{"compound": "NaBiO2", "space_group": "Iba2", "system": "(100) surface", "method": "ML-DFT (r2SCAN)", "VBM depth below vacuum [eV]": 4.7}
{"compound": "trigonal Al3C3Y", "space_group": "P-31m, #162", "system": "(0001) surface plane", "method": "ML-DFT (r2SCAN)", "VBM depth below vacuum [eV]": 2.2}
{"compound": "monoclinic N10Sc8W", "space_group": "C2/m, #12", "system": "(20-1) surface plane", "method": "ML-DFT (r2SCAN)", "VBM depth below vacuum [eV]": 4.2}
{"compound": "cubic Cu3Sb4Sc3", "space_group": "I-43d, #220", "system": "(111) surface plane", "method": "ML-DFT (r2SCAN)", "VBM depth below vacuum [eV]": 4.5}
{"compound": "rhombohedral Al2Se3", "space_group": "R32, #155", "system": "(0001) surface plane", "method": "ML-DFT (r2SCAN)", "VBM depth below vacuum [eV]": 5.8}
{"compound": "triclinic C3H10NO3P", "space_group": "P-1, #2", "system": "(001) surface plane", "method": "ML-r2SCAN+rVV10", "VBM depth below vacuum [eV]": 6.2}
{"compound": "cubic CuSTeTl3", "space_group": "I2_13, #199", "system": "(100) surface plane", "method": "ML-r2SCAN+rVV10", "VBM depth below vacuum [eV]": 4.2}
{"compound": "cubic CsMoNaO4", "space_group": "F-43m, #216", "system": "(110) surface plane", "method": "ML-r2SCAN+rVV10", "VBM depth below vacuum [eV]": 6.7}
{"compound": "Li4Sc7Be8H41", "space_group": "P21", "system": "(101) surface", "method": "ML-DFT (r2SCAN)", "VBM depth below vacuum [eV]": 6.2}
{"compound": "tetragonal Na2S4TiZn", "space_group": "I-4, #82", "system": "(100) surface plane", "method": "ML-DFT (r2SCAN)", "VBM depth below vacuum [eV]": 6.3}
{"compound": "tetragonal As32CdHg7Mg8Si16", "space_group": "I-4, #82", "system": "(211) surface plane", "method": "ML-DFT (r2SCAN)", "VBM depth below vacuum [eV]": 5.2}
{"compound": "hexagonal MoN2Zn", "space_group": "P6_3/mmc, #194", "system": "(0001) surface plane", "method": "ML-DFT (r2SCAN)", "VBM depth below vacuum [eV]": 4.3}
{"compound": "tetragonal As2LiScZn", "space_group": "P-4m2, #115", "system": "(110) surface plane", "method": "ML-r2SCAN+rVV10", "VBM depth below vacuum [eV]": 4.3}
{"compound": "rhombohedral As8BiGa31P24", "space_group": "R3m, #160", "system": "(11-20) surface plane", "method": "ML-DFT (r2SCAN)", "VBM depth below vacuum [eV]": 5.2}
{"compound": "CaAs2O4", "space_group": "P21/c", "system": "(011) surface", "method": "ML-DFT (r2SCAN)", "VBM depth below vacuum [eV]": 5.9}
{"compound": "TlVCl3", "space_group": "R-3", "system": "(10-11) surface", "method": "ML-r2SCAN+rVV10", "VBM depth below vacuum [eV]": 4.5}
{"compound": "orthorhombic InLiSe4Si", "space_group": "I222, #23", "system": "(001) surface plane", "method": "ML-DFT (r2SCAN)", "VBM depth below vacuum [eV]": 6.0}
{"compound": "monoclinic C11H7ClFN3O", "space_group": "Cc, #9", "system": "(010) surface plane", "method": "ML-r2SCAN+rVV10", "VBM depth below vacuum [eV]": 5.7}
{"compound": "monoclinic Ca2O5Y2", "space_group": "C2/c, #15", "system": "(11-1) surface plane", "method": "ML-DFT (r2SCAN)", "VBM depth below vacuum [eV]": 4.8}
{"compound": "rhombohedral CsO3Ta", "space_group": "R-3, #148", "system": "(0001) surface plane", "method": "ML-DFT (r2SCAN)", "VBM depth below vacuum [eV]": 3.7}
{"compound": "Ca3HgO4", "space_group": "Pmmn", "system": "(001) surface", "method": "ML-DFT (r2SCAN)", "VBM depth below vacuum [eV]": 4.5}
{"compound": "Sc7As3Se6", "space_group": "P-31m", "system": "(2-1-12) surface", "method": "ML-DFT (r2SCAN)", "VBM depth below vacuum [eV]": 5.0}
{"compound": "AlTiTaO6", "space_group": "P321", "system": "(10-10) surface", "method": "ML-DFT (r2SCAN)", "VBM depth below vacuum [eV]": 7.9}
{"compound": "triclinic C12H8P8", "space_group": "P-1, #2", "system": "(001) surface plane", "method": "ML-DFT (r2SCAN)", "VBM depth below vacuum [eV]": 4.9}